compound & space group & theory & imaginary part of the interband dielectric function at 1.5 eV \\
\hline
In9Au2Sr3 & #71 & ML-r2SCAN meta-GGA & 33.1 \\
ScAgRu2 & #123 & ML-r2SCAN meta-GGA & 34.1 \\
Pt2Zn3Sn2 & P63/mmc & ML-r2SCAN meta-GGA & 19.0 \\
ZrGeMg & #74 & ML-r2SCAN meta-GGA & 24.1 \\
NiCoFe3V6 & #6 & ML-r2SCAN meta-GGA & 34.9 \\
In2Zn2AlZrCa2Ge8 & #12 & ML-r2SCAN meta-GGA & 29.5 \\
Ag4Mg2ScSr & #166 & ML-r2SCAN meta-GGA & 12.4 \\
Ni7La2Ge & #115 & ML-r2SCAN meta-GGA & 30.1 \\
SrLaGa2Mo & P21/c & ML-r2SCAN meta-GGA & 21.6 \\
Pt2Ca4N & #139 & ML-r2SCAN meta-GGA & 7.8 \\
Pd2Li3Sr & #63 & ML-r2SCAN meta-GGA & 15.2 \\
Sr7Zn21Ge3Au & #8 & ML-r2SCAN meta-GGA & 29.6 \\
NdSc4GeSbPC7 & Cmcm & ML-r2SCAN meta-GGA & 13.3 \\
AgZnY3 & #8 & ML-r2SCAN meta-GGA & 21.8 \\
Au7Sn6Ga3Zn6Mg2 & #69 & ML-r2SCAN meta-GGA & 32.2 \\
Ga2W2Ti & #59 & ML-r2SCAN meta-GGA & 28.1 \\
BiY6As2Se3 & #12 & ML-r2SCAN meta-GGA & 2.68 \\
TePd5Sn2 & #71 & ML-r2SCAN meta-GGA & 23.8 \\
Ge2Zn4Ga & C2/m & ML-r2SCAN meta-GGA & 40.9 \\
LuCeAs & #194 & ML-r2SCAN meta-GGA & 16.1 \\
Zn7Ca & #225 & ML-r2SCAN meta-GGA & 31.9 \\
Y6CaP2Te3 & C2/m & ML-r2SCAN meta-GGA & 7.9 \\
Pb4Ca3 & #63 & ML-r2SCAN meta-GGA & 27.7 \\
Au5Sc & #65 & ML-r2SCAN meta-GGA & 18.0 \\